Machine-learning estimates, not calculations

The (Cu_Ga–Va_Ga) defect complex in β-Ga₂O₃ [C2/m, No. 12] was studied in surrogate HSE06 (remark: shallow levels aren't counted), where its (2-/3-) triple acceptor level above the valence band equals 2.23 eV.

Within ML-estimated HSE06, the (P_N–Y_Al) defect complex in AlN is found to have an E_bind (> 0 is attractive) for (P_N-Y_Al)³⁺ formed from P_N²⁺ + Y_Al¹⁺ of 0.95 eV.

Interstitial P (Pᵢ) diffusion in zircon-type HfSiO₄ [I4₁/amd, No. 141] (q=+3) was studied in ML-estimated HSE06, where its migration barrier equals 1.77 eV.

Within estimated HSE06, interstitial As (Asᵢ) diffusion in rhombohedral AlLaO₃ [R3̄c, No. 167] (q=+5) is found to have a migration barrier of 2.47 eV.

Within ML-HSE06, Bi on Si's site next to Na on Si's site in 4H-SiC [P63mc] is found to have an E_bind (> 0 is attractive) for (Bi_Si-Na_Si)²⁻ formed from Bi_Si¹⁺ + Na_Si³⁻ of 1.35 eV.

The (Zn_Ga–Oᵢ) defect complex in ZnGaInO₄ [P2/m, No. 10] (an ordered alloy) was studied in ML-estimated HSE06, where its E_bind (> 0 is attractive) for (Zn_Ga-Oᵢ)⁰ formed from Zn_Ga¹⁻ + Oᵢ¹⁺ equals 0.73 eV.

Within ML-HSE06, Te migration by the interstitial mechanism in YF3 [Pnma] (orthorhombic, charge -2) is found to have a migration barrier of 1.03 eV.

The (Mo_Ga–Gaᵢ) defect complex in GaP was studied in ML-HSE06 (remark: shallow levels aren't counted), where its (3+/2+) triple donor level above the valence band equals 0.23 eV.

The (B_Ga–F_As) defect complex in GaAs was studied in ML-HSE06 (remark: shallow levels aren't counted), where its (2+/0) transition level above the valence band equals 0.69 eV.

Within ML-predicted r²SCAN, interstitial Si (Siᵢ) diffusion in polar orthorhombic HfO₂ [Pca2₁, No. 29] (q=-2) is found to have a migration barrier of 0.97 eV.

Within estimated HSE06, the (In_Si–Mnᵢ) defect complex in Si is found to have an E_bind (> 0 is attractive) for (In_Si-Mnᵢ)⁰ formed from In_Si¹⁻ + Mnᵢ¹⁺ of 0.71 eV.

Within ML-estimated HSE06, the (Cl_S–Fᵢ) defect complex in molybdenite (MoS₂) [P6₃/mmc, No. 194] is found to have an E_bind (> 0 is attractive) for neutral pair from neutral constituents of 1.62 eV.

The (Nb_Si–Va_N) defect complex in beta-Si₃N₄ [P6₃/m, No. 176] was studied in surrogate HSE06, where its E_bind (> 0 is attractive) for (Nb_Si-Va_N)¹⁺ formed from Nb_Si¹⁺ + Va_N⁰ equals 1.92 eV.

Within estimated HSE06, the (Nb_W–Ti_W) defect complex in 2H-WSe₂ is found to have an E_bind (> 0 is attractive) for (Nb_W-Ti_W)¹⁻ formed from Nb_W¹⁻ + Ti_W⁰ of -0.07 eV.

Interstitial C (Cᵢ) diffusion in wurtzite BeO [P6₃mc, No. 186] (q=0) was studied in ML-r²SCAN, where its migration barrier equals 1.96 eV.

Within ML-HSE06, interstitial H next to interstitial Na in α-quartz SiO2 [P3221] is found to have an E_bind (> 0 is attractive) for (Hᵢ-Naᵢ)⁰ formed from Hᵢ¹⁻ + Naᵢ¹⁺ of 1.76 eV.

Interstitial Ge (Geᵢ) diffusion in fluorite-type CaF₂ [Fm3̄m, No. 225] (q=0) was studied in ML-r²SCAN, where its migration barrier equals 0.9 eV.

The (Cl_S–Se_S) defect complex in 2H-WS₂ [P6₃/mmc, No. 194] was studied in ML-estimated HSE06, where its E_bind (> 0 is attractive) for Fermi level in the middle of the gap equals 0 eV.

Within ML-estimated HSE06, the (Mg_Hf–Ta_Zr) defect complex in ordered Hf₀.₅Zr₀.₅O₂ [Pc, No. 7] (an ordered alloy) (remark: shallow levels aren't counted) is found to have a (1+/1-) transition level above the valence band of 0.94 eV.

Within ML-estimated HSE06, the (As_Ga–Nᵢ) defect complex in GaN (remark: shallow levels aren't counted) is found to have a (0/1-) acceptor level above the valence band of 2.9 eV.

Within ML-HSE06, the (Hf_Al–Te_As) defect complex in AlAs (remark: shallow levels aren't counted) is found to have a (2+/1+) double donor level below the conduction band of 0.7 eV.

Within surrogate HSE06, the (In_Ge–Mg_Ge) defect complex in α-quartz GeO₂ is found to have an E_bind (> 0 is attractive) for Fermi level in the middle of the gap of 0.65 eV.

The (Ni_Ce–Sc_Ce) defect complex in ceria (CeO₂) [Fm3̄m, No. 225] was studied in ML-estimated HSE06, where its E_bind (> 0 is attractive) for (Ni_Ce-Sc_Ce)¹⁺ formed from Ni_Ce⁰ + Sc_Ce¹⁺ equals 0.87 eV.

Within ML-HSE06, the (Ga_Zn–Cuᵢ) defect complex in ZnO is found to have an E_bind (> 0 is attractive) for (Ga_Zn-Cuᵢ)³⁺ formed from Ga_Zn¹⁺ + Cuᵢ²⁺ of -1.12 eV.